# Surrogate-model predictions (not first-principles results)

* Al$_5$Mg$_{12}$Ba$_2$ (R$\bar{3}$m), $\mathrm{V_{Mg}}$[0], Mg-rich conditions: ML-r²SCAN energy of formation 0.57 eV
* AlPd (Pm$\bar{3}$m), $\mathrm{V_{Pd}}$[0], Pd-rich conditions: ML-r²SCAN energy of formation 1.71 eV